Output of a DFT surrogate for real and hypothetical materials (not calculations).

[ML-r2SCAN with hybrid band edges] amorphous Ca0.6Si0.4O1.2N0.13 on GaN (remark: a learned potential made the glass; this method failed a lab check): conduction band offset (CBO, Ca0.6Si0.4O1.2N0.13 relative to GaN) = 2.22 eV
[ML-r2SCAN with hybrid band edges] 4H-SiC covered by Ba0.7Ta0.3O1.45 (remark: a learned potential made the glass; this method failed a lab check): conduction band offset (CBO, Ba0.7Ta0.3O1.45 relative to 4H-SiC) = 0.01 eV
[ML-r2SCAN with hybrid band edges] GaN covered by GaO0.91N0.39 (remark: a learned potential made the glass; this method failed a lab check): conduction band offset (CBO, Ga1O0.91N0.39 relative to GaN) = 0.09 eV
[ML-r2SCAN with hybrid band edges] GaN covered by Si0.7B0.3O1.35N0.34 (remark: a learned potential made the glass; this method failed a lab check): conduction band offset (CBO, Si0.7B0.3O1.35N0.34 relative to GaN) = 3.94 eV
[ML-r2SCAN with hybrid band edges] amorphous GeO on GaN (remark: a learned potential made the glass; this method failed a lab check): conduction band offset (CBO, GeO relative to GaN) = 1.29 eV
[ML-r2SCAN with hybrid band edges] single-layer WS2 covered by Al0.5Y0.5O1.09N0.27 (remark: a learned potential made the glass; this method failed a lab check): conduction band offset (CBO, Al0.5Y0.5O1.09N0.27 relative to WS2) = 2.59 eV
[ML-r2SCAN with hybrid band edges] GaN covered by Tm0.8In0.2O1.5 (remark: a learned potential made the glass; this method failed a lab check; 4f levels left out): conduction band offset (CBO, Tm0.8In0.2O1.5 relative to GaN) = 0.32 eV
[ML-r2SCAN with hybrid band edges] InAlAs2 covered by La0.8Ti0.2O1.6 (remark: a learned potential made the glass; this method failed a lab check): conduction band offset (CBO, La0.8Ti0.2O1.6 relative to InAlAs2) = 1.94 eV
[ML-r2SCAN with hybrid band edges] 4H-SiC covered by Zr0.7Sm0.3O1.85 (remark: a learned potential made the glass; this method failed a lab check; 4f levels left out): conduction band offset (CBO, Zr0.7Sm0.3O1.85 relative to 4H-SiC) = 0.25 eV
[ML-r2SCAN with hybrid band edges] 4H-SiC covered by Ti0.5Sr0.5O1.09N0.27 (remark: a learned potential made the glass; this method failed a lab check): conduction band offset (CBO, Ti0.5Sr0.5O1.09N0.27 relative to 4H-SiC) = 0.04 eV
[ML-r2SCAN with hybrid band edges] GaN covered by Pr0.7B0.3O1.5 (remark: a learned potential made the glass; this method failed a lab check; 4f levels left out): conduction band offset (CBO, Pr0.7B0.3O1.5 relative to GaN) = 2.03 eV
[ML-r2SCAN with hybrid band edges] single-layer WSe2 covered by Ta0.8Hf0.2O2.06N0.23 (remark: a learned potential made the glass; this method failed a lab check): conduction band offset (CBO, Ta0.8Hf0.2O2.06N0.23 relative to WSe2) = 0.30 eV
[ML-r2SCAN with hybrid band edges] GaN covered by Sn0.6Si0.4O1.4 (remark: a learned potential made the glass; this method failed a lab check): conduction band offset (CBO, Sn0.6Si0.4O1.4 relative to GaN) = 0.67 eV
[ML-r2SCAN with hybrid band edges] SiGe covered by Al0.5Si0.5N1.17 (remark: a learned potential made the glass; this method failed a lab check): conduction band offset (CBO, Al0.5Si0.5N1.17 relative to SiGe) = 1.62 eV
[ML-r2SCAN with hybrid band edges] 4H-SiC covered by Sn0.8La0.2S1.9 (remark: a learned potential made the glass; this method failed a lab check): conduction band offset (CBO, Sn0.8La0.2S1.9 relative to 4H-SiC) = -0.34 eV
[ML-r2SCAN with hybrid band edges] GaN covered by Mg0.9Hf0.1O1.1 (remark: a learned potential made the glass; this method failed a lab check): conduction band offset (CBO, Mg0.9Hf0.1O1.1 relative to GaN) = 1.07 eV
[ML-r2SCAN with hybrid band edges] GaSb covered by Hf0.8Er0.2O1.9 (remark: a learned potential made the glass; this method failed a lab check; 4f levels left out): conduction band offset (CBO, Hf0.8Er0.2O1.9 relative to GaSb) = 2.34 eV
[ML-r2SCAN with hybrid band edges] GaN covered by Hf0.6Dy0.4O1.54N0.17 (remark: a learned potential made the glass; this method failed a lab check; 4f levels left out): conduction band offset (CBO, Hf0.6Dy0.4O1.54N0.17 relative to GaN) = 1.57 eV
[ML-r2SCAN with hybrid band edges] Si covered by Ta0.8Si0.2O2.4 (remark: a learned potential made the glass; this method failed a lab check): conduction band offset (CBO, Ta0.8Si0.2O2.4 relative to Si) = 0.69 eV
[ML-r2SCAN with hybrid band edges] amorphous Zr0.9Ba0.1O1.9 on monolayer MoSe2 (remark: a learned potential made the glass; this method failed a lab check): conduction band offset (CBO, Zr0.9Ba0.1O1.9 relative to MoSe2) = 1.96 eV
[ML-r2SCAN with hybrid band edges] amorphous Ta0.7Sr0.3O2.05 on Ge (remark: a learned potential made the glass; this method failed a lab check): conduction band offset (CBO, Ta0.7Sr0.3O2.05 relative to Ge) = 2.15 eV
[ML-r2SCAN with hybrid band edges] GaN covered by Ba0.9Lu0.1O1.05 (remark: a learned potential made the glass; this method failed a lab check): conduction band offset (CBO, Ba0.9Lu0.1O1.05 relative to GaN) = 0.78 eV
[ML-r2SCAN with hybrid band edges] amorphous Nb0.9Si0.1O2.45 on InP (remark: a learned potential made the glass; this method failed a lab check): conduction band offset (CBO, Nb0.9Si0.1O2.45 relative to InP) = 1.27 eV
[ML-r2SCAN with hybrid band edges] single-layer WSe2 covered by B0.6Hf0.4O1.46N0.16 (remark: a learned potential made the glass; this method failed a lab check): conduction band offset (CBO, B0.6Hf0.4O1.46N0.16 relative to WSe2) = 1.71 eV